Every entry in this file is a machine-learned estimate of what the listed functional would return, not a calculated or measured result. Some random noise has been added.

For Sn on Ge's site next to Y on Ge's site in zinc-blende SiGe (F-43m, an ordered alloy), the surrogate HSE pairing energy (neutral pair from neutral constituents, isolated defects minus complex) is 0.1 eV.
For the incremental binding energy (separate cluster and interstitial minus the combined complex, all neutral) for the vacancy-centred Bi2V cluster in α-germanium after capturing the F interstitial, the surrogate HSE value is 2.1 eV.
Checked the surrogate r²SCAN segregation energy per dopant atom for a single Mg atom replacing Si at the interface that Si(100) forms with a-In0.8Nb0.2O1.7 (remark: an idealized interface; a learned potential made the glass) and got -0.68 eV.
Surrogate HSE | the Nb_Ga–S_N center in wurtzite gallium mononitride (P6_3mc, No. 186) | binding energy E_b for neutral defects (positive = bound) | -0.23 eV
The film-substrate work of separation (including relaxation, with the impurity remaining on the surface where it is more stable) obtained with surrogate r²SCAN for an interface holding 0.17 ML of Mn between Mg(0001) and V-terminated A15-type V3Si(001) (remark: not checked against measurements) is 2.00 J/m².
For a pair of adjacent defects in 1L-MoSe2 comprising S at a site normally held by Se and a single Al atom replacing Mo, surrogate HSE gives the pair binding energy (neutral charge states, negative if unbound) as 0.19 eV.
Within surrogate HSE, the E$_b$ (energy released on pairing) for neutral pair from neutral constituents for the Fe$_{\mathrm{Ge}}$–Ru$_{\mathrm{i}}$ complex in zincblende Si$_{0.5}$Ge$_{0.5}$ (F-43m, an ordered alloy) comes to about 1.5 eV.
Using surrogate HSE, we find that the association energy (energy released on pairing) for neutral defects for a vacancy of O next to interstitial Pt in rutile GeO2 (P42/mnm) is 4.4 eV.
As for the Tl(0001)/rock salt-type TiC(001) interface with Cr at a dose of 8.0e14 cm^-2 (remark: not checked against measurements), the relaxed work of separation with surrogate r²SCAN comes out at about 1.60 J/m².
When one Co atom in an interstitial position at the junction of Mo (bcc) and Si(100) (remark: an idealized interface) is treated with surrogate r²SCAN, the segregation energy is -2.5 eV.
In this work, the bulk-to-interface segregation energy for Na (bcc) on Ge(111) with a substitutional As atom at the interface (remark: an idealized interface) at the surrogate r²SCAN level is -1.6 eV.
The surrogate r²SCAN number for the relaxed separation work of Re(0001) deposited over B impurities at 1.4e15 cm⁻² on ZrO2(-111) (baddeleyite type) (remark: not checked against measurements) is about 1.33 J/m².
We report the surrogate HSE pairing energy (neutral defects, positive if bound) for the Li-Be pair (Li_Ge–Be_Ge) in germanium as about 0.88 eV.
The surrogate HSE binding energy (positive if they attract) (between neutral defects) for interstitial Au next to interstitial W in diamond-cubic Ge (Fd-3m) is about 0.7 eV.
If surrogate r2SCAN+rVV10 is used for a film of Sr(001) on rock salt-type TiC(001) with C at 3.6 atoms per nm² at the interface (remark: this method has passed no lab check, and failed one on pairs that react), the resulting relaxed work of adhesion is 1.7 J/m².
Next is N at an interstitial site in the interfacial region of Ta2Si/Si(100) (remark: an idealized interface), where surrogate r²SCAN puts the bulk-to-interface transfer energy (dopant energy at the best interface site minus that in the semiconductor) at -1.5 eV.
